Machine-learning estimates, not calculations

crystal & theory & remark & work of separation [J/m²] \\
\hline
film of Im$\bar{3}$m Cr (100) on I4/mmm BaO$_2$ (001) & ML-r2SCAN+rVV10 & this method failed a lab check: work of separation & 4.5 \\
film of Pm$\bar{3}$m NdZn (110) on Fm$\bar{3}$m GeTe (111) & ML-r2SCAN+rVV10 & this method failed a lab check: work of separation & 1.7 \\
film of Pm$\bar{3}$n W (100) on Pm$\bar{3}$m YbHg (100) & ML-r2SCAN+rVV10 & - & 3.2 \\
SrHfO$_3$ (001)/Ca (001) interface & ML-r2SCAN+rVV10 & this method failed a lab check: a work of adhesion's change between two substrates & 1.2 \\
film of R$\bar{3}$ ZnSnF$_6$ (01$\bar{1}$2) on Cm ScAl$_3$N$_4$ (010) [wurtzite (11-20)] & ML-r2SCAN+rVV10 & - & 2.1 \\
film of Fm$\bar{3}$m ZrN (100) on Pm$\bar{3}$m LaAlO$_3$ (100) & ML-r2SCAN+rVV10 & this method failed a lab check: work of separation & 1.7 \\
film of Cc Ga$_2$Se$_3$ (010) on I4/mcm TlInSe$_2$ (110) & ML-r2SCAN+rVV10 & - & 0.9 \\
film of P2/c ScNbO$_4$ (110) on Fd$\bar{3}$m C (100) & ML-r2SCAN+rVV10 & - & 1.1 \\